These calculated values have been blurred a little, so none is exact.

At the approximate r2SCAN level, the conduction-band offset (InAs minus GaSb) for the interface of InAs grown on (001) GaSb is about -0.81 eV.
Density functional theory with approximate r2SCAN puts the energy barrier for migration along [0 0 1] for Mo migration by the interstitial mechanism in ZrSiO4 (I41/amd, zircon-type, charge +2, unpaired electrons: 2) at about 1.11 eV.
Applied to a bilayer with platinum diselenide on top of Bi$_2$Te$_2$Se, approximate r2SCAN+rVV10 with HSE06 band edges gives the conduction-band offset (PtSe$_2$ minus Bi$_2$Te$_2$Se) as 1.19 eV.
Method: approximate r2SCAN; property: 2D migration barrier in the (0 0 1) plane; structure: diffusion of S-site Se via S vacancies in bulk 2H-tungsten disulfide (q = 0) (remark: At the highest saddle the closed shell isn't the lowest electronic state; If the spin changes on the way, to 2 unpaired electrons, the barrier in r2SCAN could be as low as 3.18 eV; If the spin changes on the way, to 2 unpaired electrons, the barrier in HSE06 could be as low as 3.23 eV); value: about 3.96 eV.
Within approximate HSE06, the 2D migration barrier in the (0 0 1) plane for La interstitial migration in tetragonal tin monoxide (q = +3) (remark: In r2SCAN a form with the displaced host atom further from the guest, or the host further rearranged, lies up to 0.3 eV below the lowest compact form) comes to about 1.65 eV.
If you need the valence-band offset (BiTeI minus MoSi$_2$N$_4$) for MoSi2N4 on BiTeI (remark: this method failed a lab check: barrier for holes), approximate r2SCAN+rVV10 with HSE06 band edges gives -0.2 eV.
We consider zinc oxide (000$\bar{1}$) covered by ScNi (remark: this method failed its lab check), for which the approximate r2SCAN with HSE06 band edges electron barrier height is -0.01 eV.
The predicted E$_m$ (3D) for diffusion of S-site O via S vacancies in zincblende zinc sulfide (q = 0), using approximate HSE06, is about 2.43 eV.
When a SrAg$_5$ (0001) [P6/mmm]/magnesium stannide (111) [Fm$\bar{3}$m] stack (remark: this method failed a lab check: a barrier's change between two metals on one substrate) is treated with approximate r2SCAN+rVV10 with HSE06 band edges, the hole barrier height is about 0.3 eV.
For a bilayer with hafnium nitride chloride on top of tellurium dioxide, the conduction-band offset (HfNCl minus TeO$_2$) expected from approximate r2SCAN+rVV10 with HSE06 band edges is -1.13 eV.
The approximate HSE06+SOC value of the valence-band offset (GaAs$_{0.375}$P$_{0.625}$ minus AlP) for the junction between GaAsP (62.5% P) and aluminum phosphide, coherently strained to (001)-oriented In$_{0.0625}$Al$_{0.9375}$P is about 0.90 eV.
With approximate r2SCAN+rVV10, the W$_{ad}$ (unrelaxed) for a copper (111) contact to ML MoSSe (S side down) is about 1.01 J m-2.
The approximate r2SCAN value of the activation energy for diffusion (E$_a$) for diffusion of Ru-site Co via Ru vacancies in Ru (ruthenium) is about 4.6 eV.
What does approximate HSE06 give for the (3+/+) thermodynamic transition level below the conduction band edge of an In$_\text{Ga}$-Ga$_\text{i}$ pair in GaN (gallium nitride)? 1.15 eV.
This section concerns the Si$_{0.5}$Ge$_{0.5}$/Si(111) heterojunction with Bi on an interfacial Ge or Si site (1.95·10¹⁴ at./cm²) (remark: the alloy is an ordered stand-in), whose impurity energy at the interface relative to the Si interior in approximate HSE06 is 0.01 eV.
With the approximate HSE06 functional, the E$_m$ (3D) for Br interstitial migration in diamond-cubic carbon (q = -1) (remark: r2SCAN's barrier changed by +0.36 eV from the smaller supercell to the larger, so it may not be converged in the cell's size) works out to 6.2 eV.
Approximate HSE06 E$_m$ (3D) for N interstitial migration in bixbyite scandium oxide (q = +3): 0.71 eV.
For a Fe$_\text{Ga}$-Li$_\text{Ga}$ pair in monoclinic gallium oxide, the complex binding energy for neutral pair from neutral constituents (> 0 is attractive) expected from approximate HSE06 is about 0.3 eV.
